Output of a DFT surrogate for materials that may not exist

Q: What does ML-r2SCAN, quasi-harmonic to first order give for orthorhombic Hf2 N2 Po1 [#71]?
A: The average linear CTE at 300 K (r2SCAN) is 6.5 ppm/°C.

Task: estimate the ML-r2SCAN, quasi-harmonic to first order result for tetragonal Ag1 Al1 Cd2 Se4 [#121].
Answer: average linear CTE at 300 K (r2SCAN) 5.3 ppm/°C

Q: What does ML-r2SCAN+rVV10, quasi-harmonic to first order give for monoclinic Pd3 Te2 [#5]?
A: The average linear CTE at 300 K (r2SCAN) is 13.1 ppm/°C.

Q: What does ML-r2SCAN, quasi-harmonic to first order give for V5NbO12 [C2/m]?
A: The average linear CTE at 300 K (r2SCAN) is 5.7 ppm/°C.

Q: What does ML-r2SCAN+U give for rhombohedral Bi1 O3 Sb1 [#161]?
A: The average linear thermal expansion coefficient at 300 K is 11.5 ppm/°C.

Q: What does ML-r2SCAN give for tetragonal Al1 Au1 Pd1 Zn1 [#99]?
A: The average linear thermal expansion coefficient at 300 K is 16.5 ppm/°C.

Task: estimate the ML-r2SCAN result for cubic Ni1 Pt3 [#221].
Answer: average linear thermal expansion coefficient at 300 K 10.6 ppm/°C

Q: What does ML-r2SCAN, quasi-harmonic to first order give for tetragonal Al2 O7 Si2 [#88]?
A: The average linear CTE at 300 K (r2SCAN) is 2.9 ppm/°C.